Crystal, Space group, System, Functional, Remark, Result
"interface of InAs with In0.5625Ga0.4375As0.3125Sb0.6875, (001) orientation, at the in-plane lattice constant of InAs", -, -, ML-HSE06+SOC, this method failed a lab check, valence band offset (InAs relative to In0.5625Ga0.4375As0.3125Sb0.6875) -0.56 eV
amorphous B0.9Ca0.1O1.45 on GaN, -, -, ML-r2SCAN with hybrid band edges, a learned potential made the glass; this method failed a lab check, conduction band offset (B0.9Ca0.1O1.45 relative to GaN) 4.29 eV
rhombohedral NaTbS2 (sodium terbium sulfide), "R-3m, rhombohedral", -, ML-r²SCAN, -, static relative permittivity 12.9
melt-quenched amorphous ZrO2-TiO2-La2O3-SiO2 (molar ratio 59.7:23.2:10.5:6.6), -, -, ML-r2SCAN with HSE06's shift, a learned potential made the glass; this method failed a lab check, estimated E_g (Tauc) 4.55 eV
tetragonal intermetallic Y5NiSn2, "I4/mmm, tetragonal", -, ML-r²SCAN, -, plasma frequency ω_p 2.30 eV
(0001)-oriented trigonal GeP2O6F2 surface, "P-3m1, trigonal", -, ML-r²SCAN, -, valence band maximum below the vacuum level 8.53 eV
melt-quenched amorphous Si0.78Ca0.12B0.1O0.39N0.96, -, -, ML-r2SCAN+rVV10, a learned potential made the glass, Young's modulus 166 GPa
trigonal Na2BaTe2 (sodium barium telluride), "P-3m1, trigonal", "Na_Te + Te_Na antisite pair, charge: 0", ML-r2SCAN+rVV10, -, total energy change on exchanging the positions of two nearby atoms 4.76 eV